Calculated results with some random noise added

approximate HSE06 gives C substituting for O paired with Ta in place of one Hf atom in monoclinic HfO2 a +4/+3 level relative to the VBM of 2.14 eV.

approximate r2SCAN gives the +1 state of diffusing Co interstitials in MgO (rock-salt, unpaired electrons: 2) a migration barrier (in all three dimensions) of 0.1 eV.

approximate HSE06 gives a single As vacancy adjacent to an interstitial H atom in zinc-blende AlAs a binding energy (positive if they attract) (v_As(+1) + H_i(-1) → v_As–H_i(0)) of 1.94 eV.

approximate HSE06 predicts that a nearest-neighbor pair of a H atom at an interstitial site and a vacancy on the Si site in beta-SiC (remark: v_Si–H_i(+1) can rearrange into a lower defect; v_Si–H_i can rearrange into a lower defect) has a +1/0 level relative to the VBM of 0.31 eV.

approximate HSE06 predicts that C substituting for B and Si at a site normally held by B side by side in h-BN (P63/mmc) has an energy of the +2/+1 transition above the valence band top of 2.54 eV.

approximate HSE06 gives the Si_Zr-Si_Zr complex in baddeleyite (ZrO2) (remark: some electrons of Si_Zr–Si_Zr(-2) may be the host's own) a transition level for 0/-2 relative to the VBM of 4.76 eV.

approximate HSE06 gives an interstitial O atom paired with the Si-on-N substitution at nearest-neighbour distance in β-Si3N4 (remark: Si_N–O_i can rearrange into a lower defect; the host may rearrange around O_i(-2)) an association energy for Si_N(+1) + O_i(-2) → Si_N–O_i(-1) of 3.85 eV.

approximate HSE06 gives the Cl_O-O_i complex in sapphire (Al2O3) a thermodynamic charge transition level (+2/+1) from the valence band of 0.83 eV.

approximate HSE06 gives As occupying one Si site as a nearest neighbour of a single N interstitial in diamond cubic Si (Fd-3m) a location of ε(+2/0) above the valence band edge of -0.22 eV.

approximate r2SCAN predicts that interstitial Ru atoms in charge state +2 in InGaAs2 (P-4m2) (ordered zinc-blende) (remark: At the highest saddle the closed shell isn't the lowest electronic state; If the spin changes on the way, to 2 unpaired electrons, the barrier in r2SCAN could be as low as 0.74 eV; If the spin changes on the way, to 2 unpaired electrons, the barrier in HSE06 could be as low as 0.81 eV) has an energy barrier for diffusion (excluding formation) (within the (0 0 1) plane) of 0.69 eV.

approximate HSE06 predicts that a complex of F on the O site and Zn substituting for Sn in rutile SnO2 (P42/mnm) has a ε(+1/0) above the valence band maximum of 0.62 eV.

approximate HSE06 predicts that Cl on Se's site next to a vacancy of Se in zinc-blende ZnSe (F-43m) (remark: the host may rearrange around Cl_Se–v_Se(+1); the host may rearrange around Cl_Se–v_Se(-1)) has a transition level for +1/-1 relative to the VBM of 1.73 eV.

approximate HSE06 predicts that the P_C-Si_C pair in diamond (C) has a charge-conserving binding energy for P_C(+1) + Si_C(0) → P_C–Si_C(+1) of -1.62 eV.

approximate HSE06 predicts that a C atom occupying a Si site next to a Na_i interstitial in quartz (SiO2) (P3221) (remark: C_Si–Na_i can rearrange into a lower defect) has a (+2/+1) level measured from the valence band maximum of 0.36 eV.

approximate r2SCAN gives Ta migration by the vacancy mechanism in TiSi2 (Fddd) (C54, on Ti's site, paired with a vacancy of Ti) an energy barrier for diffusion (excluding formation) (in all three dimensions) of 5.41 eV.

approximate HSE06 gives interstitial H beside N substituting for O in β-Ga2O3 a ε(+3/+2) above the valence band maximum of 0.44 eV.

approximate HSE06 gives the Si_Ge-H_i pair in quartz-type GeO2 (remark: the host may rearrange around Si_Ge–H_i(-1)) a position of the +1/-1 level above the VBM of 4.76 eV.

approximate HSE06 gives a nearest-neighbor pair of a Mg atom occupying a Zn site and substitutional Li on the Zn sublattice in wurtzite ZnO a 0/-1 charge-state transition energy above the VBM of 0.11 eV.

approximate HSE06 gives a single Ca atom replacing Ga next to the N monovacancy in hexagonal GaN a reaction energy gain for Ca_Ga(0) + v_N(+2) → Ca_Ga–v_N(+2) of 2.3 eV.

approximate HSE06 predicts that a complex of an extra, interstitial N atom and an extra, interstitial N atom in wurtzite AlN has a binding energy for N_i(0) + N_i(0) → N_i–N_i(0) of 1.78 eV.

approximate HSE06 gives a complex of a P_Ge substitution and an O interstitial in SiGe, ordered as zinc blende (the real alloy is random) a binding energy (positive if they attract) (P_Ge(+1) + O_i(0) + 2 e⁻ → P_Ge–O_i(-1)) of 0.57 eV.

approximate HSE06 gives B on the Si site paired with P on the Si site in zircon-type HfSiO4 a binding energy (positive if they attract) (B_Si(-1) + P_Si(+1) → B_Si–P_Si(0)) of 0.27 eV.

approximate HSE06 predicts that the N_O-V_O pair in charge state +1 in SrTiO3 (I4/mcm) (tetragonal) (remark: The test that the top is a first-order saddle didn't settle) has a migration barrier (in all three dimensions) of 1.15 eV.

approximate HSE06 gives the Mg-on-In substitution and the Zn-on-In substitution side by side in bixbyite In2O3 (Ia-3) a binding energy (Fermi level at the conduction band's bottom) of -0.42 eV.